# Values estimated by a neural network for materials that may not exist (not first-principles results)

Within ML-r²SCAN, orthorhombic In$_4$HgCa (space group Cmcm) is found to have a small-sphere absorption in water over the 400–700 nm range of 9.9 μm²/μm³.
rhombohedral GdHBr (space group R$\bar{3}$m) was studied in ML-r2SCAN+rVV10, where its minimum Drude plasma frequency over polarization directions equals 0.26 eV.
Within ML-r2SCAN+U, CoY4B2O10 (space group P21/c) (at 300 K) is found to have a heat-capacity-weighted anharmonic phonon linewidth as a percentage of frequency of 2.45.
Within ML-r²SCAN, monoclinic Ru$_2$Ba$_2$Ge$_2$C (space group C2/m) is found to have a lowest free-carrier plasma energy of 1.84 eV.